Q: What does ML-r²SCAN+U give for RaAl₂O₄ (space group P6₃22, #182) (remark: without LO-TO splitting)?
A: The highest optical phonon frequency at Γ is 932 cm^-1.

Q: What does ML-r2SCAN meta-GGA give for Ca₂TiO₄ (space group P2₁/c, #14) (remark: without LO-TO splitting)?
A: The highest optical phonon frequency at Γ is 821 cm^-1.

Q: What does ML-r²SCAN+U+rVV10 give for Tl₃FeCl₅ (space group C2/m, #12) (remark: without LO-TO splitting)?
A: The highest optical phonon frequency at Γ is 283 cm^-1.

Task: estimate the ML-r2SCAN meta-GGA result for Tl₈InSiF₁₈ (space group R3̄, #148) (remark: without LO-TO splitting).
Answer: highest optical phonon frequency at Γ 674 cm^-1

Task: estimate the ML-r2SCAN meta-GGA result for SnVF₆ (space group P1̄, #2) (remark: without LO-TO splitting).
Answer: highest optical phonon frequency at Γ 570 cm^-1

Q: What does ML-r2SCAN meta-GGA give for ZnAl2B6 (space group P6/mmm) (remark: without LO-TO splitting)?
A: The highest optical phonon frequency at Γ is 939 cm^-1.

Task: estimate the ML-r2SCAN meta-GGA result for RbY₂LuF₁₀ (space group P4̄2c, #112) (remark: without LO-TO splitting).
Answer: highest optical phonon frequency at Γ 494 cm^-1

Q: What does ML-r²SCANh give for C₁₀H₁₂AgN₅O₃ (space group C2/c, #15) (remark: without LO-TO splitting)?
A: The highest optical phonon frequency at Γ is 3288 cm^-1.

Task: estimate the ML-r²SCAN+U result for Tl₄CdNi₃F₁₂ (space group R3̄m, #166) (remark: without LO-TO splitting).
Answer: highest optical phonon frequency at Γ 500 cm^-1

Task: estimate the ML-r2SCAN meta-GGA result for Na₄Sc₃Ge₃O₁₂Cl (space group P4̄3n, #218) (remark: without LO-TO splitting).
Answer: highest optical phonon frequency at Γ 843 cm^-1

Q: What does ML-r²SCAN+rVV10 give for Fr3CsFe4Se2S6 (space group P-31m) (remark: without LO-TO splitting)?
A: The highest optical phonon frequency at Γ is 385 cm^-1.

Q: What does ML-r²SCANh give for Li₃Ta₃Se₂SF₁₂ (space group C2, #5) (remark: without LO-TO splitting)?
A: The highest optical phonon frequency at Γ is 745 cm^-1.